# Output of a DFT surrogate for materials that may not exist

Formula  Symmetry  Functional  Result
NdVO3  I213, no. 199  ML-r2SCAN+U  hole effective mass mh* 6.6 m_e
(001) ScFe8Mg5 surface  I4/mcm, no. 140  ML-RPBE  *CO adsorption energy ΔE from RPBE -1.13 eV